# A fitted model's guesses for materials that may not exist

Formula & Space group & Method & Smallest intraband plasma frequency [eV] \\
\hline
HfGaP14N9 & P4mm & ML-DFT-r2SCAN & 0.21 \\
La$_4$NiRu$_7$Zr & P$\bar{4}$m2, tetragonal & ML-DFT-r2SCAN & 2.23 \\
BaRh$_4$Sc$_5$ & P4/mmm, tetragonal & ML-DFT-r2SCAN & 2.42 \\
Ba$_3$In$_8$Sn$_3$ & C2/m, monoclinic & ML-DFT-r2SCAN & 2.69 \\
CaGa2Al & P63/mmc & ML-DFT-r2SCAN & 4.03 \\
Zn2Cr5Ga10Co11Pt2 & Ima2 & ML-DFT-r2SCAN & 1.32 \\
In$_4$Ni$_5$Pd$_5$ & Cmmm, orthorhombic & ML-DFT-r2SCAN & 3.26 \\
IrMg$_3$ & Pmmn, orthorhombic & ML-DFT-r2SCAN & 4.29 \\
Hf$_6$MnO$_2$ & P$\bar{6}$2m, hexagonal & ML-DFT-r2SCAN & 1.67 \\
Ca2RhO4 & I4/mmm & ML-DFT-r2SCAN & 0.33 \\
Cu$_9$In$_2$La$_3$Pt$_3$ & Pnn2, orthorhombic & ML-DFT-r2SCAN & 2.47 \\
Bi2SbAsSe4 & R-3m & ML-DFT-r2SCAN & 0.46 \\
BiIrO$_3$ & Pc, monoclinic & ML-r2SCAN+rVV10 & 1.05 \\
Ca$_9$GeMgP$_3$Rh$_4$ & P$\bar{4}$m2, tetragonal & ML-DFT-r2SCAN & 1.04 \\
Ho$_{6}$GeRh & R3m, no. 160 & ML-DFT-r2SCAN & 1.46 \\
Ca$_2$Cu$_{15}$Er$_{12}$Fe$_4$P$_{25}$ & I$\bar{4}$2m, tetragonal & ML-DFT-r2SCAN & 0.77 \\
MgRh$_4$Sc$_2$Ti & R$\bar{3}$m, rhombohedral & ML-DFT-r2SCAN & 3.26 \\
ordered Ba$_{0.5}$Sr$_{1.5}$Pt$_3$Rh$_5$ & P1, triclinic & ML-DFT-r2SCAN & 2.02 \\
BaCd$_2$Mg$_4$ & I4/mmm, tetragonal & ML-DFT-r2SCAN & 4.10 \\
Cr$_3$Si$_2$V$_3$ & R32, rhombohedral & ML-DFT-r2SCAN & 3.27 \\
MgCuAl4 & Cmcm & ML-DFT-r2SCAN & 5.04 \\
Ag$_2$CaIn & R$\bar{3}$m, rhombohedral & ML-DFT-r2SCAN & 5.03 \\
Y5Mg4In & P4/mmm & ML-DFT-r2SCAN & 2.49 \\
Ni$_7$Se$_{16}$Te$_{14}$Ti & C2/m, monoclinic & ML-r2SCAN+rVV10 & 1.20 \\
CuPdPt$_2$ & R$\bar{3}$m, rhombohedral & ML-DFT-r2SCAN & 4.99 \\
C$_2$Hf$_4$PSn & P$\bar{6}$m2, hexagonal & ML-DFT-r2SCAN & 1.90 \\
B$_2$MgPd$_7$Ta$_2$ & C2/m, monoclinic & ML-DFT-r2SCAN & 2.82 \\
Au4Ga2Sn & Cmmm & ML-DFT-r2SCAN & 6.14 \\
Rh3NdSi2 & P-1, triclinic & ML-DFT-r2SCAN & 1.91 \\
Al$_2$CrIr$_2$MgTi$_2$ & P$\bar{4}$m2, tetragonal & ML-DFT-r2SCAN & 1.17 \\
AgIn$_3$Mn$_5$ & P6$_3$/mcm, hexagonal & ML-DFT-r2SCAN & 2.54 \\
ORhTe$_2$Y$_4$ & P2/m, monoclinic & ML-r2SCAN+rVV10 & 2.07 \\